Surrogate-model predictions

Compound; Symmetry; Case; Functional; Migration barrier [eV]
3C-silicon carbide; F4̄3m, cubic; Inᵢ migration, charge state +1; ML-r²SCAN; 2.43